Surrogate-model predictions

When Ta interstitial migration in zinc-blende CdTe in F-43m, no. 216 (charge state +3) is calculated with surrogate DFT (r2SCAN), the migration barrier is 1.32 eV.
We ran estimated hybrid DFT (HSE06) on F substituting for C adjacent to vanadium substituting for C in 4H-SiC (remark: shallow levels aren't counted) and found that its (0/-) acceptor level above the valence band is 2.75 eV.
We ran ML-estimated hybrid DFT (HSE06) on Fe on In's site next to Si on In's site in zinc-blende InP in F-43m and found that its pairing energy for Fermi level in the middle of the gap (positive = bound) is 0.25 eV.
When F substituting for O adjacent to Si substituting for Zr (F(O)–Si(Zr)) in ordered Hf0.5Zr0.5O2 in Pc, no. 7 (an ordered alloy) is calculated with ML-predicted hybrid DFT (HSE06), the pairing energy for neutral pair from neutral constituents (positive = bound) is 0.71 eV.
When Si migration by the interstitial mechanism in WS2 in P63/mmc (bulk 2H, charge 0) is calculated with ML-hybrid DFT (HSE06), the migration barrier is 0.84 eV.
We ran ML-predicted hybrid DFT (HSE06) on Ti on Sn's site next to Zr on Sn's site in rutile SnO2 in P42/mnm and found that its pairing energy for Fermi level at the conduction band minimum (positive = bound) is 0.14 eV.
We ran surrogate hybrid DFT (HSE06) on Hf substituting for Si adjacent to I substituting for O (Hf(Si)–I(O)) in alpha-quartz SiO2 (remark: shallow levels aren't counted) and found that its (-/2-) double acceptor level above the valence band is 7.62 eV.
When Si on Hf's site next to interstitial Li in monoclinic HfO2 in P21/c is calculated with surrogate hybrid DFT (HSE06) (remark: shallow levels aren't counted), the (+/0) donor level above the valence band is 4.52 eV.
When Si interstitial migration in cuprite Cu2O in Pn-3m, no. 224 (charge state +4) is calculated with ML-predicted DFT (r2SCAN), the migration barrier is 1.04 eV.
When antisite As on the Ga sublattice adjacent to Be substituting for Ga (As(Ga)–Be(Ga)) in cubic GaAs is calculated with estimated hybrid DFT (HSE06), the pairing energy for As(Ga)⁺ + Be(Ga)⁻ ⇌ (As(Ga)-Be(Ga))⁰ (positive = bound) is 0.3 eV.
We ran surrogate hybrid DFT (HSE06) on Be substituting for Si adjacent to Zn substituting for Ge (Be(Si)–Zn(Ge)) in zinc-blende Si0.5Ge0.5 (an ordered alloy) and found that its pairing energy for Be(Si)²⁻ + Zn(Ge)²⁻ + 3 h⁺ ⇌ (Be(Si)-Zn(Ge))⁻ (positive = bound) is -0.45 eV.
When Hf substituting for Mo adjacent to a S-site vacancy (Hf(Mo)–V(S)) in 2H-MoS2 is calculated with ML-predicted hybrid DFT (HSE06), the pairing energy for Fermi level at the conduction band minimum (positive = bound) is -0.37 eV.
When Zn interstitial migration in monoclinic ZrO2 in P21/c, no. 14 (charge state +2) is calculated with surrogate DFT (r2SCAN), the migration barrier is 2.22 eV.
We ran ML-estimated hybrid DFT (HSE06) on O substituting for N adjacent to Sr substituting for Si (O(N)–Sr(Si)) in β-Si3N4 and found that its pairing energy for O(N)⁺ + Sr(Si)⁻ ⇌ (O(N)-Sr(Si))⁰ (positive = bound) is 2.38 eV.
When S on Si's site next to interstitial vanadium (V, which isn't a vacancy) in diamond cubic Si in Fd-3m is calculated with ML-estimated hybrid DFT (HSE06) (remark: shallow levels aren't counted), the (2+/+) double donor level above the valence band is 0.04 eV.
We ran ML-estimated hybrid DFT (HSE06) on C on O's site next to interstitial O in hexagonal La2O3 in P-3m1 (remark: shallow levels aren't counted) and found that its (2-/4-) transition level above the valence band is 4.02 eV.
When Na substituting for Ga adjacent to a Ga-site vacancy (Na(Ga)–V(Ga)) in hexagonal GaN is calculated with ML-estimated hybrid DFT (HSE06), the pairing energy for Na(Ga)²⁻ + V(Ga)²⁻ ⇌ (Na(Ga)-V(Ga))⁴⁻ (positive = bound) is -1.11 eV.
We ran ML-estimated hybrid DFT (HSE06) on As substituting for Mg adjacent to interstitial H (As(Mg)–H(i)) in MgO in Fm-3m, no. 225 and found that its pairing energy for Fermi level at the conduction band minimum (positive = bound) is 1.15 eV.
When Pd interstitial migration in rhombohedral LaAlO3 in R-3c, no. 167 (charge state +1) is calculated with estimated DFT (r2SCAN), the migration barrier is 1.75 eV.
When In on Ga's site next to S on P's site in zinc-blende GaP in F-43m is calculated with estimated hybrid DFT (HSE06), the pairing energy for neutral pair from neutral constituents (positive = bound) is 0.1 eV.
We ran ML-estimated hybrid DFT (HSE06) on Te on C's site next to interstitial Be in C in Fd-3m and found that its pairing energy for Te(C)²⁺ + Be(i)⁺ ⇌ (Te(C)-Be(i))³⁺ (positive = bound) is -1.88 eV.
When La substituting for Ge adjacent to Si substituting for O (La(Ge)–Si(O)) in rutile GeO2 is calculated with ML-estimated hybrid DFT (HSE06) (remark: shallow levels aren't counted), the (3+/+) transition level above the valence band is 2.09 eV.
We ran ML-estimated DFT (r2SCAN) on diffusion of the Cl(O)-V(O) complex in bixbyite Y2O3 in Ia-3, no. 206 (charge state +3) and found that its migration barrier is 1.81 eV.
We ran ML-estimated hybrid DFT (HSE06) on Cl on a lattice site adjacent to Sb on a lattice site (Cl(Ge)–Sb(Ge)) in Ge-I (remark: shallow levels aren't counted) and found that its (2+/+) double donor level above the valence band is 0.37 eV.
When Ru migration by the interstitial mechanism in BN in F-43m (zinc-blende, charge 0) is calculated with ML-predicted hybrid DFT (HSE06), the migration barrier is 1.98 eV.
We ran ML-DFT (r2SCAN) on W interstitial migration in zinc-blende ZnS in F-43m, no. 216 (charge state +2) and found that its migration barrier is 1.21 eV.
We ran surrogate hybrid DFT (HSE06) on C substituting for Ti adjacent to Ga substituting for O (C(Ti)–Ga(O)) in tetragonal SrTiO3 and found that its pairing energy for C(Ti)⁰ + Ga(O)⁵⁺ ⇌ (C(Ti)-Ga(O))⁵⁺ (positive = bound) is 2.01 eV.
When Ga interstitial migration in orthorhombic YF3 in Pnma, no. 62 (charge state -1) is calculated with ML-predicted DFT (r2SCAN), the migration barrier is 0.71 eV.
When Cd substituting for Zr adjacent to Zn substituting for Zr (Cd(Zr)–Zn(Zr)) in ZrSiO4 in I41/amd, no. 141 is calculated with ML-hybrid DFT (HSE06), the pairing energy for Fermi level in the middle of the gap (positive = bound) is -1.06 eV.
When N substituting for O adjacent to Zn substituting for Sc (N(O)–Zn(Sc)) in cubic Sc2O3 is calculated with surrogate hybrid DFT (HSE06), the pairing energy for N(O)⁺ + Zn(Sc)⁻ ⇌ (N(O)-Zn(Sc))⁰ (positive = bound) is 1.08 eV.
When Re on Ga's site next to a vacancy of In in InGaZnO4 in P2/m (an ordered alloy) is calculated with ML-predicted hybrid DFT (HSE06) (remark: shallow levels aren't counted), the (0/-) acceptor level below the conduction band is 0.28 eV.
We ran surrogate hybrid DFT (HSE06) on an Al-site vacancy adjacent to interstitial Cu (V(Al)–Cu(i)) in B3 AlAs (remark: shallow levels aren't counted) and found that its (-/2-) double acceptor level above the valence band is 0.93 eV.